Surrogate-model predictions

Compound	Theory	Remark	Work of separation [J/m²]
rhombohedral B6O(01-12)/cubic SrO(100) stack	surrogate r2SCAN+rVV10	-	1.66
tetragonal Sn(100)/cubic SrTiO3(100) stack	surrogate r2SCAN+rVV10	this method failed a lab check: work of separation	0.64
F-43m BeTe(111)B on P-3m1 La2O3(01-11)	surrogate r2SCAN+rVV10	-	1.23
hexagonal Hf2S(0001)/cubic SnF3(111) stack	surrogate r2SCAN+rVV10	this method failed a lab check: work of separation	2.2
P21/c Ca3WO6(001) on Pm-3m CsCl(110)	surrogate r2SCAN+rVV10	-	0.5
cubic Co2FeAl(100)/cubic PbF2(110) stack	surrogate r2SCAN+rVV10	this method failed a lab check: work of separation	1.26
cubic FeS2(100)/trigonal Rb2PtC2(10-10) stack	surrogate r2SCAN+rVV10	-	0.46
P213 RhSi(100) on Fm-3m Ir(100)	surrogate r2SCAN+rVV10	-	4.51
Fd-3m YIr2(100) on Pm-3m ThTe(110)	surrogate r2SCAN+rVV10	-	3.1
Fm-3m ThN(111) on P-6m2 ZrTe(10-10)	surrogate r2SCAN+rVV10	-	1.94
hexagonal Cd(0001)/cubic SnF3(100) stack	surrogate r2SCAN+rVV10	this method failed a lab check: work of separation	0.3
I4/mcm Ta2Ni(110) on I4/mmm Nd2O2Te(103)	surrogate r2SCAN+rVV10	this method failed a lab check: work of separation	2.11
rhombohedral CdCN2(01-12)/cubic TiNiSn(110) stack	surrogate r2SCAN+rVV10	-	1.64
monazite-type LaPO4(010)–Mo(110) interface	surrogate r2SCAN+rVV10	this method failed a lab check: a work of adhesion's change between two substrates	1.02
cubic TiN(100)/rhombohedral RbNdS2(0001) stack	surrogate r2SCAN+rVV10	this method failed a lab check: work of separation	0.24
tetragonal TiAl(001)/cubic BaSnO3(110) stack	surrogate r2SCAN+rVV10	this method failed a lab check: work of separation	3.96